Estimated by a model fitted to DFT

rhombohedral RbTbSe2 (10-14) covered by cubic HoTl (100)
functional: surrogate r2SCAN+rVV10
remark: this method failed a lab check: work of separation
work of separation (WoS): 1.2 J/m2

P63/m Nb3S4(10-10) on Fm-3m Co2MnSi(110)
functional: surrogate r2SCAN+rVV10
work of separation (WoS): 1.89 J/m2

R-3m Bi3Se4(0001) on R-3c Al2O3(0001)
functional: surrogate r2SCAN+rVV10
remark: this method failed a lab check: work of separation
work of separation (WoS): 0.39 J/m2

enargite-type Cu3PSe4 (010) covered by wurtzite-kesterite Ag2ZnSiS4 (010)
functional: surrogate r2SCAN+rVV10
work of separation (WoS): 0.75 J/m2

orthorhombic KAs (001) covered by cubic V3Si (110)
functional: surrogate r2SCAN+rVV10
remark: this method failed a lab check: work of separation
work of separation (WoS): 2.06 J/m2

body-centered cubic Nb (111) covered by cubic FeRh (100)
functional: surrogate r2SCAN+rVV10
work of separation (WoS): 4.52 J/m2

fluorite-type PtIn2 (111) covered by hexagonal MnSb (10-11)
functional: surrogate r2SCAN+rVV10
work of separation (WoS): 1.54 J/m2

B2 LiTl (100) covered by tetragonal Ta4N5 (001)
functional: surrogate r2SCAN+rVV10
work of separation (WoS): 1.77 J/m2

tetragonal WSi2 (101) covered by B2 YbIn (110)
functional: surrogate r2SCAN+rVV10
work of separation (WoS): 2.39 J/m2

cubic MgS (100) covered by cubic MgPd (100)
functional: surrogate r2SCAN+rVV10
remark: this method failed a lab check: work of separation
work of separation (WoS): 1.28 J/m2

cubic RhSi (110) covered by cubic Laves phase LuIr2 (110)
functional: surrogate r2SCAN+rVV10
work of separation (WoS): 4.23 J/m2

cubic ZrOS (110) covered by cubic ScPtSb (110)
functional: surrogate r2SCAN+rVV10
work of separation (WoS): 1.21 J/m2

rhombohedral GeTe (11-20) covered by body-centered cubic Ag3PO4 (110)
functional: surrogate r2SCAN+rVV10
work of separation (WoS): 1.02 J/m2

Pm-3m NiAl(110) on Pnma SrIn2O4(100)
functional: surrogate r2SCAN+rVV10
remark: this method failed a lab check: work of separation
work of separation (WoS): 2.24 J/m2

rhombohedral Sb (0001) covered by Mn5Si3-type Ti5Si3 (0001)
functional: surrogate r2SCAN+rVV10
work of separation (WoS): 2.19 J/m2

cubic Si (111) covered by hexagonal Hf (10-10)
functional: surrogate r2SCAN+rVV10
remark: this method failed a lab check: work of separation
work of separation (WoS): 3.66 J/m2

corundum-type Mg4Nb2O9 (0001) covered by β-Li3Sb (111)
functional: surrogate r2SCAN+rVV10
work of separation (WoS): 1.25 J/m2

cubic LaZn (110) covered by trigonal Ag2F (10-10)
functional: surrogate r2SCAN+rVV10
work of separation (WoS): 3.09 J/m2

orthorhombic antiperovskite Ba3GeO (010) covered by hexagonal Tm (10-10)
functional: surrogate r2SCAN+rVV10
remark: this method failed a lab check: work of separation
work of separation (WoS): 1.45 J/m2

1T-PtTe2 (0001) covered by monoclinic NbAs2 (20-1)
functional: surrogate r2SCAN+rVV10
work of separation (WoS): 0.73 J/m2

Pm-3m YbHg(100) on I-4 ZnAl2Se4(001)
functional: surrogate r2SCAN+rVV10
remark: this method failed a lab check: work of separation
work of separation (WoS): 2.03 J/m2

Ga (010) on a γ-LiAlO2-type LiAlO2 (100) substrate
functional: surrogate r2SCAN+rVV10
remark: this method failed a lab check: a work of adhesion's change between two substrates
interfacial cleavage energy: 0.35 J/m2

Cu3Au-type HfIr3 (110) covered by γ-Ni (100)
functional: surrogate r2SCAN+rVV10
work of separation (WoS): 4.61 J/m2

orthorhombic Gd3NbO7 (010) covered by tetragonal TmOI (001)
functional: surrogate r2SCAN+rVV10
work of separation (WoS): 0.43 J/m2

P6/mmm LaCu2(10-10) on P63/mmc NiAs(10-10)
functional: surrogate r2SCAN+rVV10
work of separation (WoS): 2.72 J/m2

tetragonal CaO2 (001) covered by spinel MgSc2S4 (100)
functional: surrogate r2SCAN+rVV10
work of separation (WoS): 0.41 J/m2

P63/mmc Tl(10-11) on Pnnm PtGe2(101)
functional: surrogate r2SCAN+rVV10
work of separation (WoS): 1.28 J/m2

tetragonal MnF2 (100) covered by half-Heusler YPtSb (110)
functional: surrogate r2SCAN+rVV10
work of separation (WoS): 1.4 J/m2

monoclinic ZnSiO3 (110) covered by cubic YZn (100)
functional: surrogate r2SCAN+rVV10
remark: this method failed a lab check: work of separation
work of separation (WoS): 2.39 J/m2

I4/mcm Mo5Si3(101) on P6/mmm SrPd5(0001)
functional: surrogate r2SCAN+rVV10
work of separation (WoS): 4.05 J/m2

F-43m TiPtGe(100) on Fdd2 Sr3As4(110)
functional: surrogate r2SCAN+rVV10
work of separation (WoS): 1.84 J/m2

antifluorite Rh2P (100) covered by cubic Co2MnSi (110)
functional: surrogate r2SCAN+rVV10
work of separation (WoS): 4.5 J/m2